Learned estimates of DFT results for known or invented materials (not simulated directly)

ML-r2SCAN+rVV10 gives amorphous Ta44Hf32Nb24 oxide (remark: a learned potential made the glass) a formation energy of -3.18 eV/atom.

ML-r2SCAN+rVV10 predicts that amorphous Ta46Y29Si16Al9 oxide (remark: a learned potential made the glass) has a formation energy of -3.28 eV/atom.

ML-r2SCAN+rVV10 predicts that amorphous C:H (76 at.% C and 24 at.% H, mass density 3.156 g cm⁻³) (remark: a learned potential made the glass) has a formation energy of 0.44 eV/atom.

ML-r2SCAN meta-GGA gives amorphous CoFeP (atomic ratio Co:Fe:P = 67:23:10) (remark: a learned potential made the glass) a formation energy of -0.02 eV/atom.

ML-r2SCAN+rVV10 gives amorphous Nb7N3 (mass density 2.717 g cm⁻³) (remark: a learned potential made the glass) a formation energy of -0.50 eV/atom.

ML-r2SCAN meta-GGA gives amorphous FeCoPTe (atomic ratio Fe:Co:P:Te = 73:15:7:5) (remark: a learned potential made the glass) a formation energy of 0.02 eV/atom.

ML-r2SCAN+rVV10 gives amorphous Zr–Ta–Ti–O (13.8 at.% Zr, 12.2 at.% Ta, 5.3 at.% Ti and 68.7 at.% O) (remark: a learned potential made the glass) a formation energy of -3.34 eV/atom.

ML-r2SCAN+rVV10 gives amorphous Ga–Sn–Zn–O (17.3 at.% Ga, 12.9 at.% Sn, 9 at.% Zn and 60.8 at.% O) (remark: a learned potential made the glass) a formation energy of -1.83 eV/atom.

ML-r2SCAN+rVV10 gives amorphous Hf–Sc–Al–O–N (21.4 at.% Hf, 9.7 at.% Sc, 7.8 at.% Al, 45.2 at.% O and 15.9 at.% N) (remark: a learned potential made the glass) a formation energy of -3.11 eV/atom.

ML-r2SCAN+rVV10 gives amorphous ZnGeSb (atomic ratio Zn:Ge:Sb = 23:37:40) (remark: a learned potential made the glass) a formation energy of 0.12 eV/atom.

ML-r2SCAN+rVV10 gives amorphous Hf–Zr–Y–Si–O (17.4 at.% Hf, 8.5 at.% Zr, 5.1 at.% Y, 3.1 at.% Si and 65.8 at.% O) (remark: a learned potential made the glass) a formation energy of -3.67 eV/atom.

ML-r2SCAN+rVV10 gives amorphous Ni88B12 oxynitride with 40% N (remark: a learned potential made the glass) a formation energy of -0.68 eV/atom.